# Learned estimates of DFT results for possibly hypothetical materials

* orthorhombic BaSi2O5(100) deposited on orthorhombic PtF4(100): ML-r2SCAN+rVV10 (remark: this method failed a lab check) work of separation 0.49 J/m²
* R-3m RbHoS2(10-14) on Pnma CaTiO3(010): ML-r2SCAN+rVV10 (remark: this method failed a lab check) work of separation 1.46 J/m²
* proustite Ag3AsS3(11-20) deposited on rhombohedral LaAlO3(10-14): ML-r2SCAN+rVV10 (remark: this method failed a lab check) work of separation 0.81 J/m²
* hexagonal Ti2AlC(0001) deposited on InSe(0001) (P-6m2): ML-r2SCAN+rVV10 (remark: this method failed a lab check) work of separation 2.52 J/m²
* Pnma NdRhO3(001) on F-43m CdSe(110): ML-r2SCAN+rVV10 (remark: this method failed a lab check) work of separation 1.24 J/m²
* rhombohedral In6WO12(0001) deposited on tetragonal CoPt(101): ML-r2SCAN+rVV10 (remark: this method failed a lab check) work of separation 1.75 J/m²
* monoclinic ZrO2(110) deposited on orthorhombic BaCu2Se2(001): ML-r2SCAN+rVV10 (remark: this method failed a lab check) work of separation 1.15 J/m²
* P-3m1 MgCl2(0001) on Pm-3m BaSnO3(100): ML-r2SCAN+rVV10 (remark: this method failed a lab check) work of separation 0.29 J/m²
* orthorhombic TiSi(001) deposited on cubic SrTe(100): ML-r2SCAN+rVV10 (remark: this method failed a lab check) work of separation 0.82 J/m²
* cubic RbH(100) deposited on trigonal GeO2(01-11), lattice match 2: ML-r2SCAN+rVV10 (remark: this method failed a lab check) work of separation 1.29 J/m²
* Pm-3m LaPb3(110) on Im-3m W(100), fit 2: ML-r2SCAN+rVV10 (remark: this method failed a lab check) work of separation 2.86 J/m²
* P63/mmc WS2(0001) on I4/mcm KN3(112): ML-r2SCAN+rVV10 (remark: this method failed a lab check) work of separation 0.26 J/m²